Surrogate-model predictions

- I4/mcm Ta2B(001) on Imm2 Cu2GeTe3(010): estimated r2SCAN+rVV10 work of separation 2.58 J/m²